Estimates for ideal, clean interfaces

Within ML-r2SCAN+rVV10, Fm-3m YSe(100) on top of I-42d AgAlSe<sub>2</sub>(110) (remark: this method failed a lab check: work of separation) is found to have a work of separation (WoS) of 0.9 J m⁻².